Machine-learning estimates, not calculations

| Compound | System | Functional | Result |
|---|---|---|---|
| wurtzite AlN | Ga_N-Hf_Al pair | ML-predicted HSE06 | binding energy (Fermi level at mid-gap) 0.56 eV |
| theta-Al2O3 | Sb at a site normally held by Al immediately neighbouring substitutional Mg on the Al site | ML-HSE06 | binding energy with the Fermi level at the conduction band's bottom -0.43 eV |